Within ML-r2SCAN, the (210) facet of orthorhombic Ge1 Hf1 Pd4 (space group Pnma, orthorhombic) is found to have a specific surface energy of 1.53 J m-2.
Within ML-r2SCAN, the (001) surface of Mg8IrGa2 (space group C2/m) is found to have a specific surface energy of 0.80 J m-2.
Within ML-r2SCAN, the (110) facet of cubic Au1 Sc1 Zn2 (space group Fm-3m, cubic) is found to have a specific surface energy of 1.20 J m-2.
The (01-12) surface of BiScSnO6 (space group R3) was studied in ML-r2SCAN, where its specific surface energy equals 1.28 J m-2.